* Sr2Ho3Te6 [C2/m]: ML-r2SCAN+D4 (remark: 4f levels left out) estimated VBM–CBM gap 0.0 eV
* CsIr3Si3Y [P4/nmm]: ML-r2SCAN+rVV10 estimated VBM–CBM gap 0.0 eV
* Br2CaI2KRb [Pm]: ML-r2SCAN estimated VBM–CBM gap 4.6 eV
* Al3Tl4Zn15In2 [P4/mbm]: ML-r2SCAN estimated VBM–CBM gap 0.0 eV